1. P42/mnm MgSb2O6(100) on F-43m CdTe(110): ML-r2SCAN+rVV10 with HSE06 band edges valence band step from CdTe to MgSb₂O₆ -2.81 eV
2. amorphous aluminum titanium hafnium oxide (Al₀.₅₃Ti₀.₂₉Hf₀.₁₈O₁.₇₃₅): ML-r2SCAN+rVV10 (remark: a learned potential made the glass) formation energy -3.35 eV atom⁻¹
3. LiErMo2O8 in P2/c: ML-r2SCAN static dielectric constant 15.6
4. Sr-V-Ag-Au compound SrV₂AgAu₂ in Pmma, #51: ML-r2SCAN incompressibility 74 GPa
5. TiSnO4 in I41md, Mn on Sn's site: ML-r2SCAN with HSE06 band edges (remark: further charges may be stable) ε(+1/0) − E_v 0.77 eV
6. LaScO₃/BiLuO₃ heterostructure grown on SrHfO₃(001): an ML model of a dielectric-dependent hybrid+SOC (remark: this method failed a lab check) valence band step from BiLuO₃ to LaScO₃ -1.02 eV
7. GePbPuS₃ in Cmcm, #63: ML-r2SCAN formation energy -1.07 eV atom⁻¹
8. In0.625Ga0.375As/In0.3125Ga0.6875As0.3125Sb0.6875 on In0.55Ga0.45As(001): ML-HSE06+SOC (remark: this method failed a lab check) conduction band step from In₀.₆₂₅Ga₀.₃₇₅As to In₀.₃₁₂₅Ga₀.₆₈₇₅As₀.₃₁₂₅Sb₀.₆₈₇₅ 0.51 eV
9. SrAl₄O₇ (strontium aluminum oxide) in C2/c, #15, Au_Sr center: ML-DD-RSH-CAM (remark: further charges may be stable) ε(0/-1) − E_v 4.22 eV
10. Sc-Cu compound Sc₅Cu₃ in P6₃/mcm, #193: ML-r2SCAN predicted band gap 0.00 eV
11. Cs₃Be₂Al₃H₁₆ (cesium beryllium aluminum hydride) in I4/mmm, #139: ML-HSE06 predicted band gap 4.59 eV
12. Ga₂SSe₂ in R3, #146: ML-r2SCAN and r2SCAN+rVV10 static dielectric constant 9.3
13. Ca2Ga in C2: ML-r2SCAN, from the Fermi surface average plasma frequency ω_p 2.16 eV
14. Sc₂Ga₂SiS₈ in Fm3̄m, #225: ML-r2SCAN+rVV10 conduction-band effective mass 0.29 m_0
15. CdO (100)/AgScSe₂ (101̄0) interface: ML-r2SCAN+rVV10 with HSE06 band edges valence band step from AgScSe₂ to CdO -1.48 eV
16. Ga₀.₃₇₅Al₀.₆₂₅As/GaSb₀.₇₅P₀.₂₅ heterostructure grown on Ge(110): ML-HSE06+SOC (remark: this method failed a lab check) valence band step from GaP₀.₂₅Sb₀.₇₅ to Al₀.₆₂₅Ga₀.₃₇₅As -1.23 eV
17. AgCuP₂Se₆ in P3̄1c, #163, V_Se center, defect formation energy minimized over growth conditions: ML-r2SCAN+rVV10 with HSE06 band edges (remark: further charges may be stable) defect formation energy with E_F halfway between the VBM and CBM 0.63 eV
18. CoSi₂ (110)–1L PtTe₂ interface: ML-r2SCAN+rVV10 with HSE06 band edges (remark: this method failed a lab check) Φ_Bn 0.89 eV
19. AlRh3O6 in P21, (001) surface: ML-r2SCAN+rVV10 ionisation energy 5.66 eV
20. InY₂As₃ (indium yttrium arsenide) in Cc, #9: ML-r2SCANh predicted band gap 1.17 eV
21. SiO₂/HfO₂ (amorphous, oxide dipole layer with Sm/Sc = 75/25): ML-r2SCAN (remark: a learned potential made the glass; this method failed a lab check; the HfO2 is largely crystalline) ΔV_th -0.424 V
22. Mn₂Fe₃NiSi₂ (manganese iron nickel silicide) in P4₂/nnm, #134, (210) surface plane: ML-r2SCAN surface energy per unit area 2.18 J m-2
23. C₃H₁₀N₁₀O in P1̄, #2: ML-r2SCAN m_h* 11.0 m_0
24. Co-Rh compound Co₂Rh in C2/m, #12, (201̄) surface plane: ML-r2SCAN surface energy per unit area 2.21 J m-2
25. Pt (111) coating on N-terminated TaN (112̄1) (ε-TaN structure): ML-r2SCAN+rVV10 (remark: this method failed a lab check) work of separation 3.32 J m-2
26. Rb₂KNiF₆ (rubidium potassium nickel fluoride) in I4/mmm, #139: ML-HSE06 predicted band gap 2.98 eV
27. a-Ge₃Si₆Te: ML-r2SCAN (remark: a learned potential made the glass) static dielectric constant 17.2
28. ordered Hf₁.₅Ti₀.₅Bi in Immm, #71: ML-r2SCAN incompressibility 98 GPa
29. ZnGaAsTe in P6₃mc, #186: ML-r2SCAN predicted band gap 0.89 eV
30. RbDyZnSe₃ (rubidium dysprosium zinc selenide) in Cmcm, #63, temperature: 300 K: ML-r2SCAN+rVV10 lattice thermal conductivity κ_pure of isotopically pure material 1.57 W/mK
31. a-Ge-S-Sb-Si (22 at.% S, 14 at.% Sb and 13 at.% Si, balance Ge): ML-r2SCAN+rVV10 (remark: a learned potential made the glass) elastic modulus 57 GPa
32. V₄NP₂(112̄0) in P6̄2m, #189: ML-r2SCAN surface energy per unit area 2.02 J m-2